Estimates, from a fitted model

# ML-estimated highest phonon frequency ω_max [cm-1]; ML-estimated Debye characteristic temperature [kelvins]
RbAgN2 1530, 186
CaMnH9 (P6_3/mmc) 2117, 523
CAu2 717, 186
AuBrO (P4/nmm) 606, 156
Zn2PClO4 1197, 369
CuO6SeSr2 808, 371
AlYS3 457, 335
Er3GaS3O3 570, 336